Neither calculated nor measured, every value below is a machine-learned model's estimate of what the named method would find. Some random noise has been added.

For Ag(111) deposited over H at an areal density of 13.7 nm^-2 on Ni2Si(210) (remark: not checked against measurements), the work of separation (relaxed, with the impurity staying on whichever surface gives the lower energy) at the ML-predicted DFT-r2SCAN level of theory is 0.8 J/m^2.
Our ML-predicted DFT-HSE06 estimate of the binding energy (positive if they attract) (between neutral defects) for the Y-Li pair (Y_Hf–Li_i) in monoclinic HfO2 is 5.4 eV.
Within the ML-predicted DFT-HSE06 approximation, the trap binding energy (last interstitial only, all species neutral, positive if trapped) for one Ni atom in an interstitial position added to the vacancy-dopant cluster B2V in diamond-cubic Ge (Fd-3m, #227) takes the value about 3.3 eV.
Going by ML-predicted DFT-HSE06, the binding energy of the complex for neutral defects (positive means attraction) for a pair made of chlorine replacing oxygen and fluorine at an interstitial site (Cl_O–F_i) in cubic yttrium(III) oxide (Ia-3) should be 3.6 eV.
Property: interfacial work of separation; system: Mo2C(111) coated with RuAl(110), with 8.2e14 H atoms per square centimetre at the boundary (remark: this method has passed no lab check, and failed one on pairs that react); ML-predicted r2SCAN+rVV10 value: about 2.9 J/m^2.
At the ML-predicted DFT-HSE06 level, the binding energy of the complex for neutral defects (positive means attraction) for the Cd-H pair (Cd(Ga)–H(i)) in GaP is 2.67 eV.
